{"formula": "Ba2NbAgSn3Te8", "sg": "P2, no. 3", "xc": "ML-r2SCAN+rVV10 shifted to the HSE06 gap", "onset of direct absorption at 10 per μm [eV]": 1.2}